Neural-network predictions for real and hypothetical materials.

ML-r²SCAN gives La3In on Ge(001) an interface energy E_int of -1.94 J/m2.
ML-r²SCAN gives a VIr₃ contact on InGaP₂(110) an interface energy E_int of 0.87 J/m2.
ML-r²SCAN predicts that ZrIr2 on CdTe(001) has an interface energy E_int of 0.90 J/m2.
ML-r²SCAN predicts that an YGe contact on 3C-SiC(110) has an interface energy E_int of 1.96 J/m2.
ML-r²SCAN gives a MgRh contact on Ga₂AsSb(110) an interface energy E_int of -0.03 J/m2.
ML-r²SCAN predicts that a HfGa₃ contact on β-Ga₂O₃(001) has an interface energy E_int of 0.31 J/m2.
ML-r²SCAN gives a trimolybdenum phosphide contact on β-Ga₂O₃(001) an interface energy E_int of 1.44 J/m2.
ML-r²SCAN predicts that a BaGe₆ contact on silicon(111) has an interface energy E_int of 0.12 J/m2.
ML-r²SCAN gives a cobalt contact on cadmium sulfide (101̄0) an interface energy E_int of 1.83 J/m2.
ML-r²SCAN predicts that a CuAl contact on Ga₂AsP(110) has an interface energy E_int of 1.08 J/m2.
ML-r²SCAN predicts that NbAl3 on H-terminated diamond(001) has an interface energy E_int of 2.05 J/m2.
ML-r²SCAN gives a ZrNi₂Si₂ contact on cadmium telluride (001) an interface energy E_int of 1.04 J/m2.
ML-r²SCAN gives a Zr₅Ge₃ contact on boron arsenide (110) an interface energy E_int of 0.54 J/m2.
ML-r²SCAN gives an Er₂Pt contact on InGaAs₂(110) an interface energy E_int of -1.01 J/m2.
ML-r²SCAN predicts that a SrVO₃ contact on InGaAs₂(001) has an interface energy E_int of 0.01 J/m2.
ML-r²SCAN predicts that PdSi on InAlP2(110) has an interface energy E_int of 0.79 J/m2.
ML-r²SCAN predicts that a Nb₃Ir contact on aluminum nitride (101̄0) has an interface energy E_int of 2.45 J/m2.
ML-r²SCAN gives a ruthenium diboride contact on silicon(001) an interface energy E_int of 1.20 J/m2.
ML-r²SCAN gives a HfGe contact on aluminum phosphide (001) an interface energy E_int of 0.77 J/m2.
ML-r²SCAN gives a ScIr₂ contact on cadmium selenide (0001) an interface energy E_int of 0.02 J/m2.
ML-r²SCAN predicts that Ti3Sb on Cd2SeTe(001) has an interface energy E_int of -0.11 J/m2.
ML-r²SCAN predicts that a LaZn₅ contact on diamond(110) has an interface energy E_int of 3.82 J/m2.
ML-r²SCAN predicts that a Zr₂Rh contact on aluminum nitride (101̄0) has an interface energy E_int of 1.29 J/m2.
ML-r²SCAN predicts that a TiPt₃ contact on Cd₂SeTe(001) has an interface energy E_int of 1.00 J/m2.